Estimated by a model fitted to DFT

ML-predicted HSE06 predicts that a complex of N at an As site and interstitial C in zinc-blende BAs has an association energy for N_As(0) + C_i(0) → N_As–C_i(0) of 1.57 eV.
ML-HSE06 gives the Al_Hf-Cu_i complex in monoclinic HfO2 in P21/c an energy released by the reaction Al_Hf(0) + Cu_i(+2) → Al_Hf–Cu_i(+2) of 1.5 eV.
ML-predicted HSE06 gives a vacancy of Si next to interstitial Li in β-Si3N4 a binding energy, neutral complex from neutral partners of 6.2 eV.
surrogate HSE06 gives Sc on Si's site next to interstitial O in 4H-SiC in P63mc a complex binding energy for total charge +1 of 1.5 eV.
estimated HSE06 predicts that a carbon atom occupying a nitrogen site paired with tellurium replacing a nitrogen atom in hexagonal GaN has a pair binding energy at total charge +1 of 0.81 eV.
estimated HSE06 gives substitutional Al on the In site as a nearest neighbour of F on the P sublattice in zinc-blende InP in F-43m a charge-neutral pair binding energy of 0.36 eV.
ML-predicted HSE06 predicts that a single W atom replacing In and the Fe_In substitutional defect side by side in InGaZnO4 in P2/m (an ordered alloy) has a binding energy (Fermi level at the conduction band's bottom) of 0.42 eV.
ML-HSE06 gives the nearest-neighbour configuration of Zn occupying one Si site and Mn at an interstitial site in diamond cubic Si in Fd-3m a pair binding energy for a Fermi level at the valence band's top of 1.71 eV.
ML-estimated HSE06 predicts that the P_Si-Na_i complex in alpha-quartz SiO2 in P3221 has a reaction energy gain for P_Si(-1) + Na_i(+1) → P_Si–Na_i(0) of 1.98 eV.
ML-predicted HSE06 predicts that interstitial C as a nearest neighbour of an extra F atom between lattice sites in bixbyite In2O3 has an association energy for C_i(+2) + F_i(-1) → C_i–F_i(+1) of 1.22 eV.
estimated HSE06 predicts that a nearest-neighbor pair of substitutional Hf on the Mg sublattice and a Hf atom occupying a Mg site in rock-salt MgO has an equilibrium binding energy at mid-gap of -1.73 eV.
ML-estimated HSE06 predicts that Te on As's site next to interstitial C in ZB GaAs has a complex binding energy with E_F at the valence band's top of -0.06 eV.
ML-HSE06 predicts that Zn on the Al sublattice paired with Mn at a site normally held by Al at nearest-neighbour distance in 2H-AlN has a E_B (neutral) of 1.13 eV.
surrogate HSE06 predicts that a complex of Al at a Mo site and a N atom occupying a S site in molybdenite (MoS2) in P63/mmc has a binding energy of the complex formed via Al_Mo(-2) + N_S(-1) → Al_Mo–N_S(-3) of -0.59 eV.
surrogate HSE06 predicts that Cl at a site normally held by As immediately neighbouring the K_i defect in zinc-blende AlAs has a fixed-charge binding energy for Cl_As(0) + K_i(+1) + 2 e⁻ → Cl_As–K_i(-1) of 0.48 eV.
estimated HSE06 predicts that a complex of Al in place of one Ga atom and a Cu atom at an interstitial site in β-Ga2O3 has a binding energy (attraction positive) for Al_Ga(0) + Cu_i(+1) → Al_Ga–Cu_i(+1) of 0.04 eV.
ML-estimated HSE06 gives the Sb_B substitutional defect and Ni at an interstitial site on neighbouring sites in BN in F-43m a complex binding energy with E_F at the conduction band's bottom of 2.37 eV.
ML-predicted HSE06 predicts that B on the Ge sublattice and Cl at an interstitial site on neighbouring sites in diamond-cubic Ge has a binding energy (positive if they attract) (between neutral defects) of 1.3 eV.
estimated HSE06 predicts that substitutional Si on the Hf sublattice beside substitutional Li on the Hf sublattice in HfZrO4 in Pc (an ordered alloy) has a Fermi-level-dependent binding energy at the host's own trapped hole's level of 0.82 eV.
ML-estimated HSE06 predicts that a single N interstitial and the F_i defect side by side in alpha-SnO has a E_B (neutral) of 1.23 eV.
ML-estimated HSE06 predicts that a complex of magnesium on the aluminum site and substitutional zirconium on the aluminum sublattice in θ-Al2O3 in C2/m has a binding energy when E_F lies at the conduction band's bottom of -0.28 eV.
ML-HSE06 predicts that Ge on C's site next to Te on C's site in C in Fd-3m has a binding energy for Ge_C(0) + Te_C(0) → Ge_C–Te_C(0) of -1.13 eV.
ML-predicted HSE06 predicts that a Fe atom occupying a Ge site next to a Na interstitial in argutite (GeO2) has a binding energy (positive if they attract) (Fermi level at mid-gap) of 0.59 eV.
ML-predicted HSE06 predicts that interstitial H paired with Ca substituting for Be at nearest-neighbour distance in wurtzite BeO has a binding energy with pair and constituents neutral of 0.3 eV.
ML-predicted HSE06 gives a nearest-neighbor pair of a C atom at an interstitial site and substitutional Sn on the Zn sublattice in wurtzite ZnO an association energy for Sn_Zn(+2) + C_i(+2) → Sn_Zn–C_i(+4) of -1.95 eV.
surrogate HSE06 predicts that the Be_Ga-In_Ga pair in zinc-blende GaP has a binding energy evaluated at the conduction band's bottom of 0.05 eV.
ML-HSE06 gives a vacancy of Si next to interstitial Cr in zinc-blende SiGe (an ordered alloy) a binding energy with pair and constituents neutral of 2.5 eV.
surrogate HSE06 predicts that a nearest-neighbor pair of interstitial iron and tin in place of one zirconium atom in zircon, ZrSiO4 has an energy gain upon Sn_Zr(-1) + Fe_i(0) → Sn_Zr–Fe_i(-1) of 1.13 eV.
estimated DFT-HSE06 gives N on O's site next to interstitial vanadium (V, which isn't a vacancy) in cubic Y2O3 in Ia-3 an E_bind (N_O (q = 0) + vanadium_i (q = +2) ⇌ (N_O-vanadium_i) (q = +2), > 0 is attractive) of 1.77 eV.
surrogate HSE06 gives a single Ca atom replacing Si in the first coordination shell of one Y atom in place of a host Si atom in sinoite (Si2N2O) a fixed-charge binding energy for Ca_Si(+1) + Y_Si(0) → Ca_Si–Y_Si(+1) of 1.25 eV.
ML-HSE06 gives a nearest-neighbor pair of a Cl atom at an interstitial site and Al at a Ti site in anatase TiO2 an association energy for Al_Ti(-1) + Cl_i(0) → Al_Ti–Cl_i(-1) of 0.36 eV.
estimated HSE06 gives Zn on Zr's site next to interstitial Ni in baddeleyite (ZrO2) a binding energy of the complex formed via Zn_Zr(-2) + Ni_i(+1) → Zn_Zr–Ni_i(-1) of 1.32 eV.